Formula, Symmetry, Method, Estimated least direct gap [eV]
Sr2TiPuO6, P1, ML-DFT-HSE06, 2.98
SbAsTe3, P31c, ML-DFT-HSE06, 0.57
Hf2FePtSb2, I-42d, ML-DFT-HSE06, 1.81
CaLa2O4, P1, ML-HSEsol, 5.01
Cs2LiCrH4, Fddd, ML-DFT-HSE06, 1.94
TlAg5Bi2S6, C2, ML-DFT-HSE06, 1.94
Yb2S4O11, C2/c, ML-DFT-r2SCAN, 0.42
Ba4Fe3S9, P1, ML-r2SCAN+U, 0.89
BiI(IH), Pmn2_1, ML-DFT-r2SCAN, 2.33
Sr3Ti4HgO12, R-3c, ML-DFT-HSE06, 3.28
TiMnCrInBr9, P-31c, ML-r2SCAN+U+rVV10, 0.93
La4WCO7, I4mm, ML-DFT-r2SCAN, 1.52